Surrogate-model predictions

LaRh(010) [Cmcm] on a titanium disilicide (001) [Cmcm] substrate by ML-estimated r²SCAN+rVV10 => interfacial work of separation 2.09 J/m²